At the ML-r2SCAN+rVV10 level, melt-quenched amorphous Al$_{0.79}$C$_{0.1}$N$_{0.11}$ (density 2.336 g/cm³) (remark: a learned potential made the glass) shows a Young's modulus of 128 GPa. According to ML-r2SCAN+rVV10, amorphous B75Ta25 at 2.123 g/cm³ (remark: a learned potential made the glass) has a Young's modulus of 267 GPa. At the ML-r2SCAN+rVV10 level, melt-quenched amorphous Sn$_{0.04}$Si$_{0.1}$As$_{0.02}$Se$_{0.84}$ (remark: a learned potential made the glass) shows a Young's modulus of 12.4 GPa. At the ML-r2SCAN+rVV10 level, amorphous Ga83Si17 oxide (remark: a learned potential made the glass) shows a Young's modulus of 101 GPa. At the ML-r2SCAN+rVV10 level, melt-quenched amorphous Si$_{0.62}$Ta$_{0.31}$B$_{0.07}$O$_{2.12}$ (remark: a learned potential made the glass) shows a Young's modulus of 65 GPa. At the ML-r2SCAN+rVV10 level, amorphous Si29Te71 (remark: a learned potential made the glass) shows a Young's modulus of 16.1 GPa. At the ML-r2SCAN+rVV10 level, melt-quenched amorphous Li$_{0.5}$Si$_{0.26}$Mg$_{0.24}$O$_{1.01}$ (remark: a learned potential made the glass) shows a Young's modulus of 85 GPa. At the ML-r2SCAN+rVV10 level, amorphous Al60Si36Mg4 oxide (remark: a learned potential made the glass) shows a Young's modulus of 111 GPa. At the ML-r2SCAN+rVV10 level, melt-quenched amorphous Sr$_{0.35}$Sb$_{0.22}$Se$_{0.43}$ (remark: a learned potential made the glass) shows a Young's modulus of 31.6 GPa. According to ML-r2SCAN+rVV10, melt-quenched amorphous Lu$_{0.04}$Si$_{0.51}$P$_{0.11}$S$_{0.34}$ (remark: a learned potential made the glass) has a Young's modulus of 50.8 GPa. At the ML-r2SCAN+rVV10 level, melt-quenched amorphous Ti$_{0.52}$Al$_{0.36}$Sc$_{0.12}$O$_{1.76}$ (remark: a learned potential made the glass) shows a Young's modulus of 137 GPa. At the ML-r2SCAN+rVV10 level, melt-quenched amorphous Lu$_{0.49}$Si$_{0.42}$B$_{0.09}$O$_{1.71}$ (remark: a learned potential made the glass) shows a Young's modulus of 90 GPa. According to ML-r2SCAN+rVV10, melt-quenched amorphous Te$_{0.59}$Ge$_{0.18}$Nb$_{0.15}$La$_{0.08}$O$_{2.035}$ (remark: a learned potential made the glass) has a Young's modulus of 53 GPa. At the ML-r2SCAN+rVV10 level, melt-quenched amorphous Al$_{0.46}$La$_{0.4}$Ti$_{0.14}$O$_{1.57}$ (remark: a learned potential made the glass) shows a Young's modulus of 98 GPa. At the ML-r2SCAN+rVV10 level, melt-quenched amorphous C-Si-H (26 at.% Si and 3 at.% H, balance C, density 2.384 g/cm³) (remark: a learned potential made the glass) shows a Young's modulus of 205 GPa. According to ML-r2SCAN+rVV10, melt-quenched amorphous La$_{0.49}$Ti$_{0.33}$Mg$_{0.1}$Y$_{0.08}$O$_{1.615}$ (remark: a learned potential made the glass) has a Young's modulus of 94 GPa. According to ML-r2SCAN+rVV10, melt-quenched amorphous Nb$_{0.52}$Zr$_{0.25}$Ti$_{0.23}$O$_{2.26}$ (remark: a learned potential made the glass) has a Young's modulus of 95 GPa. According to ML-r2SCAN+rVV10, amorphous Ta56Sn39Ba5 oxide (remark: a learned potential made the glass) has a Young's modulus of 101 GPa. According to ML-r2SCAN+rVV10, melt-quenched amorphous Ta$_{0.74}$C$_{0.12}$H$_{0.14}$ (density 2.053 g/cm³) (remark: a learned potential made the glass) has a Young's modulus of 176 GPa. At the ML-r2SCAN+rVV10 level, amorphous W28S46Ti26 (remark: a learned potential made the glass) shows a Young's modulus of 120 GPa. At the ML-r2SCAN+rVV10 level, amorphous B81N16H3 at 3.092 g/cm³ (remark: a learned potential made the glass) shows a Young's modulus of 616 GPa. According to ML-r2SCAN, a-Fe$_{0.76}$Ta$_{0.07}$P$_{0.17}$ (remark: a learned potential made the glass; the modulus is about 15% above a fully relaxed glass's) has a Young's modulus of 150 GPa. At the ML-r2SCAN+rVV10 level, melt-quenched amorphous Hf$_{0.42}$Ba$_{0.4}$Ga$_{0.18}$O$_{1.51}$ (remark: a learned potential made the glass) shows a Young's modulus of 70 GPa. According to ML-r2SCAN+rVV10, amorphous Bi56Te44 oxide (remark: a learned potential made the glass) has a Young's modulus of 41.3 GPa.